Estimated by a model fitted to DFT

With ML-HSE06 hybrid DFT, we obtain for B on Hf's site next to interstitial K in monoclinic HfO2 (P21/c) (remark: shallow levels aren't counted) a (+/2+) thermodynamic transition level above the valence band edge of 0.41 eV.
Calculations on the Cd_{Si}-V_{Si} complex in diamond cubic elemental silicon (Fd-3m, #227) with ML-estimated HSE06 hybrid DFT (remark: shallow levels aren't counted) yield a (2-/-) thermodynamic transition level above the valence band edge of 0.92 eV.